Estimated by a model fitted to DFT

Q: What does surrogate HSE06 hybrid DFT give for the (Li_Si + N_i) complex in 4H-silicon carbide?
A: The binding energy (positive if they attract) (between neutral defects) is 3.37 eV.

Q: What does ML-estimated HSE06 hybrid DFT give for the (Be_Ga + Na_Ga) complex in CuAu-I ordered InGaAs2 (chemically ordered alloy) (remark: shallow levels aren't counted)?
A: The transition level above valence band (0/-1) is 0.12 eV.

Q: What does surrogate HSE06 hybrid DFT give for the (Cu_Si + P_Si) complex in diamond cubic silicon?
A: The binding energy (positive if they attract) (Cu_Si(-2) + P_Si(+1) → Cu_Si–P_Si(-1)) is 1.38 eV.

Task: estimate the surrogate r2SCAN meta-GGA result for Mn migration by the interstitial mechanism in Si2N2O (Cmc21) (orthorhombic, charge +2).
Answer: migration barrier 0.44 eV

Q: What does estimated HSE06 hybrid DFT give for the (S_O + Al_i) complex in α-alumina (R-3c) (remark: shallow levels aren't counted)?
A: The transition level above valence band (+5/+3) is 0.63 eV.

Task: estimate the estimated HSE06 hybrid DFT result for P on Ga's site next to interstitial Fe in beta-Ga2O3 (C2/m) (remark: shallow levels aren't counted).
Answer: transition level above valence band (+1/0) 3.83 eV

Q: What does ML-HSE06 hybrid DFT give for Cd on Sn's site next to Ge on Sn's site in alpha-SnO (P4/nmm)?
A: The binding energy (positive if they attract) (Cd_Sn(-2) + Ge_Sn(0) → Cd_Sn–Ge_Sn(-2)) is 0.02 eV.

Q: What does ML-estimated HSE06 hybrid DFT give for the (Ge_Zr + Fe_i) complex in m-zirconia?
A: The binding energy (positive if they attract) (between neutral defects) is 0.85 eV.

Task: estimate the surrogate HSE06 hybrid DFT result for the (Na_Ga + Be_i) complex in wurtzite gallium nitride.
Answer: binding energy (positive if they attract) (Na_Ga(-1) + Be_i(+2) → Na_Ga–Be_i(+1)) 2.38 eV

Task: estimate the ML-predicted r2SCAN meta-GGA result for Sr migration by the interstitial mechanism in SiO2 (P3221) (α-quartz, charge +2).
Answer: migration barrier 0.38 eV

Task: estimate the estimated HSE06 hybrid DFT result for the (N_F + C_i) complex in cubic calcium fluoride (remark: shallow levels aren't counted).
Answer: transition level above valence band (+3/+2) 2.65 eV

Task: estimate the ML-predicted HSE06 hybrid DFT result for Ag on Si's site next to P on Si's site in β-Si3N4 (P63/m) (remark: shallow levels aren't counted).
Answer: transition level above valence band (-1/-2) 2.45 eV

Task: estimate the ML-predicted HSE06 hybrid DFT result for the (F_O + v_Mg) complex in rocksalt magnesium oxide.
Answer: binding energy (positive if they attract) (between neutral defects) 6.81 eV

Q: What does ML-estimated r2SCAN meta-GGA give for Ta_i migration in wurtzite beryllium oxide (P63mc) (+2 charge state)?
A: The migration barrier is 2.08 eV.

Q: What does ML-estimated HSE06 hybrid DFT give for the (Hf_Zn + v_Zn) complex in zincblende zinc sulfide?
A: The binding energy (positive if they attract) (between neutral defects) is 5.13 eV.

Task: estimate the surrogate HSE06 hybrid DFT result for the (As_O + N_O) complex in baddeleyite-type hafnium oxide (remark: shallow levels aren't counted).
Answer: transition level above valence band (+8/+6) 0.39 eV

Task: estimate the ML-estimated HSE06 hybrid DFT result for the (Mg_Al + Te_N) complex in 2H-aluminum nitride (remark: shallow levels aren't counted).
Answer: transition level above valence band (+3/+2) 0.36 eV

Q: What does ML-HSE06 hybrid DFT give for the (Mo_Zn + Cu_i) complex in wurtzite zinc oxide (P63mc)?
A: The binding energy (positive if they attract) (Mo_Zn(+2) + Cu_i(+1) → Mo_Zn–Cu_i(+3)) is -0.93 eV.

Task: estimate the ML-predicted HSE06 hybrid DFT result for the (Sb_Sn + Sn_O) complex in rutile tin dioxide (remark: shallow levels aren't counted).
Answer: transition level above valence band (+7/+5) 0.42 eV

Task: estimate the ML-predicted HSE06 hybrid DFT result for Co_i migration in orthorhombic yttrium fluoride (Pnma) (+2 charge state).
Answer: migration barrier 1.73 eV

Task: estimate the ML-estimated HSE06 hybrid DFT result for the (La_Hf + Li_i) complex in HZO (HfZrO4) (Pc) (chemically ordered alloy) (remark: shallow levels aren't counted).
Answer: transition level above valence band (+2/+1) 0.5 eV

Task: estimate the estimated HSE06 hybrid DFT result for Mo on In's site next to Si on O's site in bixbyite In2O3 (Ia-3).
Answer: binding energy (positive if they attract) (Mo_In(+2) + Si_O(+4) → Mo_In–Si_O(+6)) -2.17 eV

Q: What does estimated HSE06 hybrid DFT give for Re on Mo's site next to Zr on Mo's site in 2H-MoS2 (P63/mmc)?
A: The binding energy (positive if they attract) (Re_Mo(+1) + Zr_Mo(-2) → Re_Mo–Zr_Mo(-1)) is 0.82 eV.

Q: What does surrogate HSE06 hybrid DFT give for Ga on Sr's site next to Lu on Sr's site in tetragonal SrTiO3 (I4/mcm)?
A: The binding energy (positive if they attract) (Ga_Sr(+1) + Lu_Sr(+1) → Ga_Sr–Lu_Sr(+2)) is -0.06 eV.

Q: What does ML-r2SCAN meta-GGA give for the Sr–vacancy pair moving on the In sublattice in zincblende indium phosphide (F-43m) (-4 charge state)?
A: The migration barrier is 2 eV.

Q: What does ML-estimated HSE06 hybrid DFT give for the (Mg_Zn + Re_In) complex in IGZO (InGaZnO4) (P2/m) (chemically ordered alloy) (remark: shallow levels aren't counted)?
A: The transition level above valence band (+2/+1) is 2.16 eV.

Q: What does surrogate r2SCAN meta-GGA give for the O–vacancy pair moving on the As sublattice in zincblende gallium arsenide (F-43m) (+2 charge state)?
A: The migration barrier is 2.48 eV.

Task: estimate the ML-estimated HSE06 hybrid DFT result for Ba on Ti's site next to S on O's site in anatase TiO2 (I41/amd) (remark: shallow levels aren't counted).
Answer: transition level above valence band (+6/+4) 1.44 eV

Task: estimate the ML-HSE06 hybrid DFT result for the (Si_Ge + Be_i) complex in diamond-cubic germanium (Fd-3m) (remark: shallow levels aren't counted).
Answer: transition level below conduction band (+2/0) 0.51 eV

Q: What does ML-predicted HSE06 hybrid DFT give for C on La's site next to interstitial K in hexagonal La2O3 (P-3m1)?
A: The binding energy (positive if they attract) (Fermi level at the conduction band's bottom) is 1.59 eV.

Q: What does ML-HSE06 hybrid DFT give for S migration by the interstitial mechanism in AlAs (F-43m) (zinc-blende, charge +2)?
A: The migration barrier is 1.39 eV.

Task: estimate the estimated r2SCAN meta-GGA result for the Ni–vacancy pair moving on the Ga sublattice in zincblende gallium antimonide (F-43m) (-2 charge state).
Answer: migration barrier 1.66 eV